Pt2Ga3/ZnO (0001); ML-r2SCAN; interface energy per unit area 1.04 J m-2
a-Ga17Se83; an ML model of a learned potential; density (d) 4.30 g/cm^3
CoSi/ZnSe (110); ML-r2SCAN; interface energy per unit area 2.08 J m-2
largely disordered Zr3Pt–Al2O3 interface, interfacial oxygen 2 nm⁻²; ML-r2SCAN (remark: a learned potential made the glass); unrelaxed W_sep 3.58 J m-2
Sr3Ti2Nb3Ni4 [P2/m, No. 10]; ML-r2SCAN; bulk modulus B 61 GPa
I4_1/amd YSi2 (001) contact on Fm-3m HfO2 (110); ML-r²SCAN+rVV10 with HSE06 band edges (remark: this method failed a lab check); barrier height Φ_Bn 1.31 eV
Sr5Ge2N6 [C2/m, No. 12], Ba_Sr; an ML model of the study of a defect (r²SCAN, against HSE06's band edges) (remark: further charges may be stable); mid-gap defect formation energy in the most favourable chemical-potential limit 0.30 eV
Ru (10-10) contact to single-layer phosphorene; ML-r²SCAN+rVV10 with HSE06 band edges (remark: this method failed a lab check); barrier height Φ_Bn 0.58 eV
Ni (100) contact to single-layer ZrS3; ML-r²SCAN+rVV10 with HSE06 band edges (remark: this method failed a lab check); barrier height Φ_Bn 0.21 eV
ScTi15O32 [Amm2, No. 38], neutral V_Ti, Ti-rich; ML-r²SCAN+U; energy of formation 11.85 eV
C14H22Cl4N4 [P-1], N on Cl's site; ML-DD-RSH-CAM (remark: further charges may be stable); (+/0) donor level above the valence band 1.97 eV
Ba2Ca7F18 [P-1, No. 2]; ML-r2SCAN; electron effective mass m* 0.64 m_e
Rh (111)–BaWO4 (001) (scheelite structure) interface; ML-r²SCAN+rVV10 (remark: this method failed a lab check); work of separation (WoS) 0.82 J m-2
Cu3O2(10-14) surface [R32, No. 155]; ML-r2SCAN; workfunction 5.31 eV
Pt3Sn (111)–SrF2 (111) (fluorite structure) interface; ML-r²SCAN+rVV10 with HSE06 band edges; barrier height Φ_Bn 4.11 eV
junction between β-In0.5Al0.5GaO3 and β-Ga1.5Al0.5O3, coherently strained to (001)-oriented β-Al1.5Ga0.5O3; an ML model of a dielectric-dependent hybrid with spin–orbit coupling (remark: this method failed a lab check); valence band lineup (β-Al0.5In0.5GaO3 measured from β-Al0.5Ga1.5O3) 0.33 eV
Na5Tl3Fe14O28 [P4]; ML-r²SCAN+U; modulus of rigidity 42.3 GPa
Fm-3m Na2Se(111) on P-4m2 InGaSb2(100) [zincblende (110)]; ML-r²SCAN+rVV10 with HSE06 band edges; valence band lineup (Na2Se measured from InGaSb2) -1.25 eV
Ba2LaGaO5 [I4/mcm, No. 140]; ML-HSE06; formation energy from the elements -2.76 eV/atom
GdCr5Cu2Ge3 [I4/mmm]; ML-r2SCAN; estimated E_g 0.00 eV
VNi2Ga/SiGe (001); ML-r2SCAN; interface energy per unit area 0.37 J m-2
MnCd3Al4 [P4/mmm], (104) surface; an ML model of the study of adsorption in HSE06+D4 (starting from r²SCAN's structures); H adsorption energy (HSE06+D4) -0.12 eV
junction between β-AlGaO3 and β-Ga0.5Al1.5O3, coherently strained to (010)-oriented β-Al1.5In0.5O3; an ML model of a dielectric-dependent hybrid with spin–orbit coupling (remark: this method failed a lab check); conduction band lineup (β-Al1.5Ga0.5O3 measured from β-AlGaO3) 0.39 eV
Al3Ni12IrW2 [P-1, No. 2]; ML-r²SCAN+rVV10; bulk modulus B 239 GPa